Estimates only: a machine-learned model predicted what each named method would give, and no value below is a calculation or measurement. Some random noise has been added.

Within ML-estimated r2SCAN+rVV10, the relaxed interfacial work of separation for the Sb(0001)/Zr-terminated ZrB<sub>2</sub>(0001) (aluminium diboride structure) junction incorporating 0.71 ML of B (remark: this method has passed no lab check, and failed one on pairs that react) comes to 1.9 J/m2.
For the relaxed separation work (lower of the values for leaving the impurity on the film or on the substrate) for an interface holding 5.6e14 O atoms per square centimetre between CuAu(101) and Ni<sub>2</sub>Si(210) (Co2Si structure) (remark: not checked against measurements), the ML-estimated r2SCAN value is 1.14 J/m2.
We consider the interface between Pd(001) and NaTaO<sub>3</sub>(120) (orthorhombic perovskite structure) containing a sheet density of 3.4e14 H atoms per cm² (remark: not checked against measurements), for which the ML-estimated r2SCAN work of separation (relaxed separated slabs minus the joined interface, per unit area, with the impurity on its preferred side) is 0.4 J/m2.
The separation energy per unit area (after relaxation, impurity kept on the side that minimizes the energy) for the CuAu(101)/TaN(110) (rock salt structure) interface after the addition of O at an areal density of 12.2 nm^-2 (remark: not checked against measurements), according to ML-estimated r2SCAN, is 0.0 J/m2.
This section concerns an interface holding F at 1/3 monolayer coverage between Cu(111) and TaN-terminated TaN(11-21) (ε-TaN structure) (remark: this method has passed no lab check, and failed one on pairs that react), whose work of adhesion (energy per area to part the interface into relaxed surfaces, leaving the impurity where the energy is lower) in ML-estimated r2SCAN+rVV10 is 0.6 J/m2.
For the relaxed work of adhesion of the CuAu(101)-on-Cu<sub>2</sub>O(111) (cuprite structure) interface carrying 8.6 Cl atoms per square nanometre (remark: not checked against measurements), ML-estimated r2SCAN yields 0.48 J/m2.
The ML-estimated r2SCAN+rVV10 value of the relaxed work of adhesion for the Na(110)/LaAlO<sub>3</sub>(10-10) (rhombohedral perovskite structure) interface after the addition of O at 13.6 atoms per nm² (remark: this method failed a lab check: a work of adhesion's change between two substrates) is 0.33 J/m2.
At the ML-estimated r2SCAN+rVV10 level, the work of separation after relaxation for a film of Ni(111) on Al<sub>2</sub>O<sub>3</sub>(100) (β-gallia structure) with 1.0e15 O atoms per square centimetre at the interface (remark: this method failed a lab check: a work of adhesion's change between two substrates) is 0.77 J/m2.
Here the relaxed work of separation (cost per unit area of detaching the film, with the impurity on the more favourable face) for Ni(111) deposited over O at a coverage of 0.93 ML on ZnAl<sub>2</sub>O<sub>4</sub>(001) (spinel structure) (remark: not checked against measurements) is given by ML-estimated r2SCAN as 0.75 J/m2.
The value we adopt for the ML-estimated r2SCAN+rVV10 relaxed work of separation (cost per unit area of detaching the film, with the impurity on the more favourable face) of the Ba(110)/N-terminated Ti<sub>3</sub>AlN(001) (antiperovskite structure) stack with Al at 5.9 atoms per nm² between the layers (remark: this method has passed no lab check, and failed one on pairs that react) is 2.1 J/m2.
